MgZnAl intermetallic (F$\bar{4}$3m) was studied in ML-DFT (r2SCAN), where its estimated E$_{g}$ equals 0.0 eV. Si0.875Ge0.125/GaP0.625Sb0.375 on GaAs(001) was studied in ML-HSE06 with spin–orbit coupling (remark: this method failed a lab check), where its conduction band offset of GaP$_{0.625}$Sb$_{0.375}$ with respect to Si$_{0.875}$Ge$_{0.125}$ equals 0.8 eV. Within ML-r2SCAN+rVV10, the 1L PtTe$_{2}$/Pd(110) interface is found to have an unrelaxed interfacial cleavage energy of 2.1 J m⁻². amorphous zinc germanium indium aluminum oxide (Zn$_{0.41}$Ge$_{0.28}$In$_{0.24}$Al$_{0.07}$O$_{1.435}$) was studied in ML-DFT (r2SCAN) (remark: a learned potential made the glass), where its static dielectric constant equals 12.